Machine-learning estimates for real and hypothetical materials (not simulated directly).

Task: estimate the ML-r2SCAN+rVV10 result for the Cu(001)/LiCl(001) interface.
Answer: interfacial separation 2.83 angstrom

Task: estimate the ML-r2SCAN+rVV10 result for KTlIn2Sn2S8 in Cc.
Answer: m*_DOS,h 5.0 m0

Task: estimate the ML-DFT-r2SCAN result for V4AlC2P in No. 187.
Answer: resistivity scaling figure of merit ρλ for the best axis 11.3 ×10⁻¹⁶ Ω m²

Q: What does ML-r2SCAN+rVV10 shifted to the HSE06 gap give for C8H10Se4OZr2 in No. 8?
A: The real part of the complex refractive index at 589 nm is 2.26.

Q: What does ML-r2SCAN+rVV10 give for GeIrS4 in No. 10?
A: The Fermi-level density of states is 0.61 per eV per atom.

Q: What does ML-r2SCAN+rVV10 give for YB4(100) on top of Pd(111)?
A: The contact potential difference Φ(YB4) − Φ(Pd) is -1.64 eV.

Task: estimate the ML-DFT-r2SCAN result for Ba8LaSb7O20 in No. 9.
Answer: total integrated IR intensity 24177 km/mol

Q: What does ML-DFT-r2SCAN give for Ba2Ni4SiAs3 in No. 115?
A: The interband part of Im ε(ω) at a photon energy of 0.5 eV is 55.

Task: estimate the ML-DFT-r2SCAN result for Pt2GaGe in No. 11.
Answer: solar absorptance at zero transmittance 44.1 %

Task: estimate the ML-DFT-r2SCAN result for Sc2ZnIr in No. 65.
Answer: maximum plasma frequency 4.94 eV

Q: What does ML-HSEsol, of the electrons alone, at long wavelengths give for AlSi6P in No. 160?
A: The optical birefringence is 0.033.

Q: What does ML-r2SCAN+rVV10 give for C34H28CaN2O8P2 in No. 5?
A: The elastic constant C13 is 12 GPa.